Estimated by a model fitted to DFT

[ML-HSE06] wurtzite ZnO, Sn on Zn's site next to interstitial Cl: reaction energy gain for Sn_Zn(+1) + Cl_i(+1) + e⁻ → Sn_Zn–Cl_i(+1) = 0.06 eV
[ML-predicted HSE06] α-Al2O3 in R-3c, Li on Al's site next to Ti on Al's site: binding energy (positive if they attract) (Li_Al(-2) + Ti_Al(+1) → Li_Al–Ti_Al(-1)) = 1.31 eV
[estimated HSE06] polar orthorhombic HfO2, W occupying one Hf site immediately neighbouring the As-on-Hf substitution: complex binding energy, As_Hf(+1) + W_Hf(0) → As_Hf–W_Hf(+1) = 0.46 eV
[estimated HSE06] 3C-SiC in F-43m, beryllium substituting for silicon paired with substitutional yttrium on the carbon sublattice: binding energy for E_F pinned at the valence band's top = 3.53 eV